Calculated results with some random noise added

formula; symmetry; case; method; remark; result
monoclinic hafnium(IV) oxide; -; complex formed by a Ba-on-Hf substitution and a Zr-on-Hf substitution; approximate hybrid DFT (HSE06); the host may rearrange around Ba_Hf–Zr_Hf(0); (2−/0) charge transition level above the VBM 1.28 eV
ordered Hf₀.₅Zr₀.₅O₂; Pc; complex formed by a F-on-O substitution and a La-on-Hf substitution, long-range-ordered alloy; approximate hybrid DFT (HSE06); -; E_b (Fermi energy at the conduction band edge, energy released on pairing) 0.52 eV